Estimates, from a fitted model

compound | ML-estimated bulk modulus [gigapascals]
tetragonal LaPSn (space group I41md, #109) is 70
Cl2CrO6 is 12.8
N6Zn is 19.2
Eu0.54Co1.6Nb2.4Sb12 is 93
Ge3Te3V2 is 43.6
Ca2Fe4Na15O17Sc is 72
CsLuZnTe3 is 21.3
KMnGa0.4Sn0.6 is 28.2